These notes report only estimates from a machine-learned model of what the named methods would give, not calculations or measurements. Some random noise has been added.

The ML-predicted HSE value of the pair binding energy (positive means attraction) for neutral defects for a pair made of substitutional scandium and interstitial ruthenium (Sc_Si–Ru_i) in Si-I is about 2.3 eV.
With ML-predicted HSE, the E_bind (> 0 is attractive) for neutral defects for Cl on C's site next to interstitial Al in 4H-SiC (P63mc) is -0.53 eV.
Here the neutral-interstitial binding energy for an extra N atom between lattice sites added to the vacancy-centred Ga4V cluster in silicon-I is given by ML-predicted HSE as about 3.64 eV.
Going by ML-predicted HSE, the interstitial detachment energy (cost of moving the added interstitial far from the cluster, all species neutral) for the F_i defect bound to the dopant-decorated vacancy NV in Si should be 3.1 eV.
Applied to silicon-site yttrium complexed with the germanium vacancy in zinc blende SiGe (F-43m, an ordered alloy), ML-predicted HSE gives the binding energy Eb for neutral defects (isolated defects minus complex) as about 3.31 eV.
The short answer is that the ML-predicted r²SCAN segregation energy (final minus initial energy as the dopant leaves the semiconductor interior for the best interface site) for one Na atom in an interstitial position at the interface between TiRh3 and Si(001) (remark: an idealized interface) is about -2.7 eV.
Applied to molybdenum disilicide-structured MoSi2(001) covered first with an amount of Mg equivalent to 0.59 ML and then with Re(0001) (remark: not checked against measurements), ML-predicted r²SCAN gives the work of separation (relaxed, with the impurity staying on whichever surface gives the lower energy) as 2.2 J/m2.
We consider H in an interstitial position next to an Al-on-Y substitution in cubic Y2O3 (Ia-3), for which the ML-predicted HSE binding energy E_b for neutral pair from neutral constituents (isolated defects minus complex) is about 1.6 eV.
If you need the E_b (positive = bound) for neutral defects for the complex formed by a Fe substitutional on Ge and an Y substitutional on Si in zinc-blende GeSi (alloy with ordered site occupancy), ML-predicted HSE gives about 1.93 eV.
For the relaxed separation work of a layer of Hf(0001) on a substrate of HfO2(111) (baddeleyite type) with H at a dose of 5.5e14 cm^-2 sandwiched between them (remark: not checked against measurements), ML-predicted r²SCAN yields about 1.44 J/m2.
Applied to C on the Ge sublattice located at the Ge(001)/Rh (fcc) boundary (remark: an idealized interface), ML-predicted r²SCAN gives the best-site segregation energy (interface minus semiconductor interior) as -0.3 eV.
Estimated E_bind for neutral defects (energy cost of separating the pair) for an O vacancy defect neighboring W at an interstitial site in rutile TiO2 (ML-predicted HSE): -0.12 eV.
Applied to Bi(0001)/Al2O3(0001) (corundum type) with O at an areal density of 5.1 nm^-2 between film and substrate (remark: not checked against measurements), ML-predicted r²SCAN gives the film-substrate work of separation (including relaxation, with the impurity remaining on the surface where it is more stable) as 1.1 J/m2.
Applied to a nearest-neighbor V_N–Na_i pair in h-BN (P63/mmc), ML-predicted HSE gives the pair binding energy for neutral defects (isolated defects minus complex) as 2.6 eV.
